Estimated by a model fitted to DFT

Formula; Functional; Remark; Work of separation per unit area [J/m²]
LaZn(110) [Pm-3m]/HfRu(110) [Pm-3m] interface; surrogate r²SCAN+rVV10; -; 2.9
Zn(0001) [P63/mmc]/LiCl(100) [Fm-3m] interface; surrogate r²SCAN+rVV10; this method failed a lab check: work of separation; 0.3